Surrogate-model predictions

Within surrogate r²SCAN+rVV10, Cs₂HgO₂(101) (I4/mmm) with an Er₂O₂Se(0001) (P3̄m1) overlayer is found to have a work of separation per unit area of 0.2 J/m². CaGe₂O₅(101̄) (P1̄) with a Ti₂AlC(0001) (P6₃/mmc) overlayer was studied in surrogate r²SCAN+rVV10 (remark: this method failed a lab check: work of separation), where its work of separation per unit area equals 4.4 J/m². Within surrogate r²SCAN+rVV10, AgBr(100) (Fm3̄m) with a PtCoO₂(0001) (R3̄m) overlayer (remark: this method failed a lab check: work of separation) is found to have a work of separation per unit area of 2.2 J/m². Within surrogate r²SCAN+rVV10, Fm-3m Rb2TeCl6(111) on P-6m2 InSe(0001) is found to have a work of separation per unit area of 0.2 J/m².